compound, symmetry, functional, CBM effective mass [mₑ]
AgLiO4SiZn, Pc, ML-r2SCAN meta-GGA, 0.45
C17H15CuNO4, P-1, ML-r²SCAN+rVV10, 18.2
K2AlF5, Cmcm, ML-r2SCAN meta-GGA, 0.59
Br4K2Te, Pm, ML-r²SCAN+rVV10, 1.04
C12H12N10PdO4S2, P-1, ML-r²SCAN+rVV10, 10.5
Cu2Li5Ni3O10, P2_1/c, ML-r²SCAN+U, 2.8
AtBr5Cs2Sn, I4mm, ML-r²SCAN+rVV10, 0.32
Ba11Nb6S28, P1, ML-r²SCAN+rVV10, 2.11
Np2Tl2Zn3Au6O19, P-3m1, ML-r2SCAN meta-GGA, 2.68
Cs2F14TlYbZr2, P2/m, ML-r2SCAN meta-GGA, 48
Cs6FrGa3H18Ir4, P3m1, ML-r2SCAN meta-GGA, 1.18
Cs2RbPb2Cl7, I4/mmm, ML-r²SCAN+rVV10, 0.41
Fe2SSe3, P2_1, ML-r²SCAN+rVV10, 1.12
CaLiMg3N4Y, Pc, ML-r²SCAN+rVV10, 0.54
Br6FeLiRu, P312, ML-r²SCAN+rVV10, 8.8
PdC10N2H8I2Cl2, P-1, ML-r²SCAN+rVV10, 5.0
Ba3O4Sn, P6_3mc, "ML-HSE06 with spin-orbit coupling where it matters, over all directions", 0.91
Al15Gd16O47Sc, P1, ML-r2SCAN meta-GGA, 14.7
LiTl2ScCl6, Fm-3m, ML-r²SCAN+rVV10, 3.0
Cs3Mn3Pa3S12Sb, Ibam, ML-r²SCAN+rVV10, 11.0
CaB2S4, Pm, ML-r2SCAN meta-GGA, 0.95
Rb2Li2La4Ga2S11, P2, ML-r²SCAN+rVV10, 0.89
Au4I12Rb2Te, C2/c, ML-r²SCAN+rVV10, 0.73
K6Np3O25Re2Sb3, P1, ML-r2SCAN meta-GGA, 10.3